Neural-network predictions for real and hypothetical materials (not simulated directly)

Calculations on LaMg2HgP3 [P63/mmc] (at 300 K) with ML-r²SCAN yield a median group speed of heat-conducting phonon modes of 2.23 km/s. With ML-r2SCAN+rVV10, we obtain for ZnYAlSe4 [I-4, tetragonal] (at 300 kelvin) a median group speed of heat-conducting phonon modes of 1.83 km/s. With ML-r2SCAN+rVV10, we obtain for CdYSbTe [P1, triclinic] (at 300 kelvin) a median group speed of heat-conducting phonon modes of 1.73 km/s. With ML-r²SCAN, we obtain for Er2Sn2O7 [Fd-3m] (at 300 K) a median group speed of heat-conducting phonon modes of 3.24 km/s.